# Machine-learning estimates for known or invented materials

ML-r²SCAN+rVV10 shifted to the HSE06 gap run on CdPb3S4 (space group R-3m) finished: estimated offset of the absorption onset above the band gap = 0.456 eV